Estimates, from a fitted model

pretty sure the ML-estimated fundamental band gap of Tl2In2TeS3 is 2.1 eV
In what follows, the ML-estimated band gap of AgHgBiS3 (C2/c) is taken as 1.4 eV.